Machine-learning estimates, not calculations

## anatase TiO2, interstitial Ni in the +4 charge state
surrogate HSE06 results
migration enthalpy: 1.23 eV

## zinc-blende ZnTe, P_i carrying total charge +1
ML-predicted HSE06 results
energy barrier for diffusion (excluding formation): 0.51 eV

## ZrO2, +3 state of interstitial As, tetragonal
ML-r2SCAN results
migration enthalpy: 2.07 eV

## ZnSe, vacancy-assisted Re on Zn sites (with V_Zn), q = +1, zinc-blende
ML-predicted HSE06 results
migration energy: 2.07 eV

## ZnS [F-43m], Sc migration by the vacancy mechanism, zinc-blende, on Zn's site, paired with a vacancy of Zn, charge -1
ML-estimated r2SCAN results
long-range migration barrier: 1.46 eV

## SiC [P63mc], Lu migration by the vacancy mechanism, 4H, on Si's site, paired with a vacancy of Si, charge +3
ML-r2SCAN results
migration enthalpy: 5.01 eV

## LiTaO3 [R3c], interstitial Nb carrying total charge +5, rhombohedral
ML-predicted r2SCAN results
long-range migration barrier: 2.41 eV

## HfO2, Se in interstitial configuration with charge 0, monoclinic
ML-HSE06 results
long-range migration barrier: 2.09 eV

## Al2O3 [R-3c], Mn interstitial with charge +2, corundum
surrogate r2SCAN results
activation energy for migration: 3.51 eV

## ZnO, interstitial Co atom carrying total charge +3, wurtzite
ML-estimated r2SCAN results
migration barrier: 1.15 eV

## Y2O3, 0 state of Mn in interstitial configuration, bixbyite
ML-r2SCAN results
migration barrier: 0.7 eV

## GeO2 [P42/mnm], interstitial Cr [+2], rutile
surrogate r2SCAN results
rate-limiting migration barrier: 0.9 eV